Estimates from a network trained on simulations for possibly hypothetical materials (not simulated directly)

1. Ba9Ca2Nb4O21 (P2/m): ML-DD-r2SCANH with spin-orbit coupling predicted bandgap energy 5.25 eV
2. CuGa2Te4 (C2/m): ML-r2SCAN+rVV10 unscreened plasma frequency 2.76 eV